Note: every value here is a machine-learned estimate of the named method's result; none was calculated or measured. Some random noise has been added.

In the case of EuSi2 on Si(001) with Se substituting for Si at the interface (remark: an idealized interface), the segregation energy (best interface site versus semiconductor bulk, negative values favour pile-up) from estimated r2SCAN is -4.22 eV.
For one H atom in an interstitial position with a single Hf interstitial as its nearest neighbour in bulk 2H-MoS2, estimated HSE06 gives the neutral-pair binding energy (positive when the pair is more stable than its separate neutral parts) as 1.1 eV.
In estimated r2SCAN, the dopant segregation energy associated with the Zr interstitial in the interfacial region of EuSi2/Si(001) (remark: an idealized interface) is -2.2 eV.
We consider the nearest-neighbour configuration of the Ge_Si substitutional defect and N on the Si sublattice in silicon, for which the estimated HSE06 pair binding strength (energy by which the neutral pair lies below its separate neutral constituents) is 0.3 eV.
Going by estimated HSE06, the neutral binding energy (referenced to the two isolated neutral defects, positive if pairing is favoured) for a single Mn interstitial and an interstitial Ni atom in adjacent positions in the Si (Fd-3m) lattice should be about 1.3 eV.
